Rough figures, taken from calculations and perturbed at random

* HfSiO4, N atom at an interstitial site with charge -3, zircon-type: approximate HSE06 diffusion barrier (along [0 1 0]) 1.89 eV
* ZnSe, interstitial C [+2], zinc-blende: approximate r2SCAN long-range migration barrier (in all three dimensions) 0.35 eV
* ZrO2 (space group P21/c), In interstitial in charge state +3, monoclinic: approximate r2SCAN migration enthalpy (within the (-1 0 2) plane) 2.01 eV
* YOF (space group R-3m), Si_Y bound to a nearest-neighbour Y vacancy in charge state -2, rhombohedral: approximate HSE06 kinetic barrier to long-range diffusion (within the (0 0 1) plane) 2.7 eV
* WS2 (space group P63/mmc), Cu migration by the interstitial mechanism, bulk 2H, charge +1: approximate r2SCAN diffusion barrier (within the (0 0 1) plane) 0.84 eV
* wurtzite BeO, Zn(i) with charge 0: approximate r2SCAN activation energy for migration (within the (0 0 1) plane) 1.13 eV
* Si (space group Fd-3m), vanadium migration by the interstitial mechanism, diamond-cubic, charge +2, unpaired electrons: 3: approximate r2SCAN meta-GGA 3D migration energy barrier E_m 1.63 eV
* Y2O3 (space group Ia-3), interstitial Cl diffusion, bixbyite, charge +1: approximate r2SCAN migration barrier (in all three dimensions) 2.13 eV
* BN, interstitially diffusing Sb, q = -1, hexagonal: approximate HSE06 (remark: The lowest form's or the saddle's largest moves, in the smaller cell and then in HSE06, add up to over 0.8 Å, so HSE06's value is less sure) diffusion barrier (within the (0 0 1) plane) 0.17 eV
* GaP (space group F-43m), Cr(i) [+1], zinc-blende, unpaired electrons: 5: approximate r2SCAN long-range migration barrier (in all three dimensions) 0.88 eV
* InGaAs2, N on the As site paired with a As vacancy [+1], ordered zinc-blende: approximate HSE06 long-range migration barrier (along [1 0 0]) 2.47 eV
* SiO2, 0 state of the S_O-V_O pair, α-quartz: approximate r2SCAN (remark: At the highest saddle the closed shell isn't the lowest electronic state) kinetic barrier to long-range diffusion (along [0 0 1]) 5.02 eV
* CdTe, interstitial As atoms [-1], zinc-blende: approximate HSE06 migration barrier (in all three dimensions) 1.06 eV
* La2O3 (space group P-3m1), Be interstitial with charge +2, hexagonal: approximate r2SCAN (remark: The lowest form's or the saddle's largest moves, in the smaller cell and then in HSE06, add up to over 0.8 Å, so HSE06's value is less sure) kinetic barrier to long-range diffusion (within the (0 0 1) plane) 0.47 eV
* Sc2O3 (space group Ia-3), S migration by the interstitial mechanism, bixbyite, charge +2: approximate r2SCAN diffusion barrier (in all three dimensions) 1.44 eV
* Al2O3, -1 state of interstitially diffusing P, θ-phase: approximate r2SCAN (remark: The lowest form's or the saddle's largest moves, in the smaller cell and then in HSE06, add up to over 0.8 Å, so HSE06's value is less sure) migration barrier (along [0 1 0]) 0.68 eV